Properties predicted by machine learning.

BaHfN2 (001)/NaCl (100) by ML-r2SCAN+rVV10 (remark: this method failed a lab check) -> work of separation 0.49 J/m2
LaCd (110)/Hf3AlN (001) by ML-r2SCAN+rVV10 (remark: this method failed a lab check) -> work of separation 2.29 J/m2
amorphous Al43Hf25Zr22Mg10 oxide by ML-r2SCAN+rVV10 (remark: a learned potential made the glass) -> density ρ 5.64 g/cm³
KMgVBr6 (C2/c) by ML-r2SCAN+U+rVV10 -> hole eff. mass 7.2 m0
BeO (10-10)/Ge2As2Te5 (0001) by ML-r2SCAN+rVV10 (remark: this method failed a lab check) -> work of separation 0.32 J/m2
Rb2Ge6O13 (I23) by ML-r2SCANh -> static dielectric constant ε_0 7.9
MgCoGe2O6 (C2/c), (010) surface by ML-r2SCAN+U -> surface formation energy 0.97 J/m2
Co (0001) on a NbSi2 (11−21) (C40 structure) substrate by ML-r2SCAN+rVV10 (remark: this method failed a lab check) -> work of separation 4.06 J/m2